Please note that all values here are machine-learned estimates of the indicated method's results, not actual calculations or measurements. Some random noise has been added.

The value we adopt for the ML-r2SCAN relaxed work of separation of Cu(111) on calcium hexaboride-type YB6(111) with O at 6.9 atoms per nm² trapped beneath the film (remark: not checked against measurements) is 0.5 J/m2.
Entry for CuPd(110) on anti-anatase-type Mo2N(001) with Cl at 6.9 atoms per nm² trapped beneath the film (remark: not checked against measurements): ML-r2SCAN work of separation after relaxation = 0.3 J/m².
Estimated work of adhesion (energy per area to part the interface into relaxed surfaces, leaving the impurity where the energy is lower) for the Ru(0001)/corundum-type In2O3(0001) junction incorporating 6.4 N atoms per square nanometre (remark: this method failed a lab check: a work of adhesion's change between two substrates) (ML-r2SCAN+rVV10): about 0.8 J/m².
The ML-r2SCAN functional places the relaxed work of adhesion for Tl(0001) bonded to β-gallia-type Ga2O3(100) with Mg at an areal density of 8.5 nm^-2 in between (remark: not checked against measurements) at about 1.0 J/m2.
The ML-r2SCAN value of the relaxed work of separation (cost per unit area of detaching the film, with the impurity on the more favourable face) for an interface holding a sheet density of 1.2e15 Zr atoms per cm² between Pt(111) and GeO2(101) (rutile structure) (remark: not checked against measurements) is about 5.1 J/m².
ML-r2SCAN puts the work of separation (relaxed separated slabs minus the joined interface, per unit area, with the impurity on its preferred side) for the Sn(100)/TiSi(210) (FeB structure) boundary decorated with 2.7 atoms of S per square nanometre (remark: not checked against measurements) at 0.4 J/m2.
Method: ML-r2SCAN+rVV10; property: work of adhesion (energy per area to part the interface into relaxed surfaces, leaving the impurity where the energy is lower); structure: a layer of Au(111) on a substrate of SiC(110) (zinc blende structure) with Cl at 0.38 monolayer coverage sandwiched between them (remark: this method failed its lab check); value: 0.31 J/m2.
For an interface holding 3.0 N atoms per square nanometre between Rh(111) and ZnO(10-10) (wurtzite structure) (remark: this method failed a lab check: a work of adhesion's change between two substrates), ML-r2SCAN+rVV10 gives the impurity-modified work of separation as 1.3 J/m2.
